A machine-learned model estimated all of the following values to approximate the stated functional; they are not calculations or measurements. Some random noise has been added.

Here the segregation energy per atom (most stable interface position minus a position inside the semiconductor) for interstitial Au at an interface site in the Mo/SiGe(001) stack (remark: an idealized interface) is given by ML-r2SCAN as -3.0 eV.
For the relaxed separation work for Sn(100) on tungsten carbide-type TaN(10-10) with B at a dose of 7.9e14 cm^-2 trapped beneath the film (remark: not checked against measurements), the ML-r2SCAN value is 1.0 J/m².
With ML-r2SCAN, the interface segregation energy (referenced to the dopant inside the semiconductor, negative if the best interface site attracts it) for a single Au interstitial at the buried interface of PdGe (MnP type)-covered Si(111) (remark: an idealized interface) is -2.4 eV.
Density functional theory with ML-r2SCAN puts the dopant segregation energy (positive if the dopant prefers the semiconductor interior to every interface site) for an extra N atom between lattice sites at the junction of PtGe2 and Ge(111) (remark: an idealized interface) at -2.2 eV.
